Estimates for ideal, clean interfaces

When cubic NaCl(100) on tetragonal PrOBr(001) is calculated with ML-estimated r2SCAN+rVV10, the work of separation is 0.35 J/m^2.
We ran ML-estimated r2SCAN+rVV10 on tetragonal ZrAl3(001) on cubic CaTe(100) (remark: this method failed a lab check: work of separation) and found that its work of separation is 0.52 J/m^2.
We ran ML-estimated r2SCAN+rVV10 on Zn(0001) on RhSi(110) (FeSi structure) (remark: this method has passed no lab check, and failed one on pairs that react) and found that its work of separation is 1.92 J/m^2.
We ran ML-estimated r2SCAN+rVV10 on hexagonal Zr(0001) on tetragonal Ta2Se(001) and found that its work of separation is 1.96 J/m^2.
When layered perovskite Ca3Ti2O7(100) on cubic AgCl(100) is calculated with ML-estimated r2SCAN+rVV10, the work of separation is 1.08 J/m^2.
We ran ML-estimated r2SCAN+rVV10 on matlockite-type PbBrF(001) on cubic ZnGa2O4(100) and found that its work of separation is 0.92 J/m^2.
We ran ML-estimated r2SCAN+rVV10 on B1 NdTe(100) on tetragonal YSi2(001) and found that its work of separation is 1.23 J/m^2.
When I4/m Ti5Te4(110) on R-3m Bi2Se3(0001) is calculated with ML-estimated r2SCAN+rVV10 (remark: this method failed a lab check: work of separation), the work of separation is 0.46 J/m^2.
When hexagonal Ru7B3(0001) on hexagonal Ho(0001) is calculated with ML-estimated r2SCAN+rVV10, the work of separation is 4.77 J/m^2.
We ran ML-estimated r2SCAN+rVV10 on tetragonal Pt3Ge(112) on monoclinic TiS3(10-1) (remark: this method failed a lab check: work of separation) and found that its work of separation is 1.28 J/m^2.
We ran ML-estimated r2SCAN+rVV10 on body-centered cubic Nb(100) on rhombohedral BaGeF6(10-10) (remark: this method failed a lab check: work of separation) and found that its work of separation is 1.08 J/m^2.
We ran ML-estimated r2SCAN+rVV10 on orthorhombic LaScO3(100) on tetragonal AlInP2(100) [zincblende (110)] and found that its work of separation is 1.97 J/m^2.
When rock-salt ThGe(100) on monoclinic CuAl(11-2) is calculated with ML-estimated r2SCAN+rVV10, the work of separation is 2.02 J/m^2.
We ran ML-estimated r2SCAN+rVV10 on body-centered cubic Mo(100) on cubic ZrC(100) and found that its work of separation is 3.3 J/m^2.
When cubic LaPb3(100) on tetragonal Ti3Ge(110) is calculated with ML-estimated r2SCAN+rVV10, the work of separation is 1.97 J/m^2.
When β-Mn-type Mo3Al2C(100) on rock-salt NbN(100) is calculated with ML-estimated r2SCAN+rVV10, the work of separation is 3.8 J/m^2.
When orthorhombic Rb2PtS2(001) on cubic ScN(100) is calculated with ML-estimated r2SCAN+rVV10, the work of separation is 0.31 J/m^2.
We ran ML-estimated r2SCAN+rVV10 on β-Ta2N(10-10) on tetragonal ZnGa2S4(100) (remark: this method failed a lab check: work of separation) and found that its work of separation is 2.1 J/m^2.
We ran ML-estimated r2SCAN+rVV10 on γ-Ni(100) on rhombohedral Bi(01-12) and found that its work of separation is 2.38 J/m^2.
We ran ML-estimated r2SCAN+rVV10 on Pm-3m MgAg(100) on P42/mnm TiO2(101) (remark: this method failed a lab check: work of separation) and found that its work of separation is 1.82 J/m^2.
When Pnma Pt2Ge3(001) on Ibam Ba2ZnBi2(110) is calculated with ML-estimated r2SCAN+rVV10 (remark: this method failed a lab check: work of separation), the work of separation is 1.09 J/m^2.
When the HfSi2(101)/Tl(0001) interface is calculated with ML-estimated r2SCAN+rVV10 (remark: this method has passed no lab check, and failed one on pairs that react), the work of separation is 1.31 J/m^2.
We ran ML-estimated r2SCAN+rVV10 on Al(001) on Y-ended YB2(0001) (aluminium diboride structure) (remark: this method has passed no lab check, and failed one on pairs that react) and found that its work of separation is 2.67 J/m^2.
When B35 CoSn(10-10) on tetragonal MoSi2(001) is calculated with ML-estimated r2SCAN+rVV10, the work of separation is 2.85 J/m^2.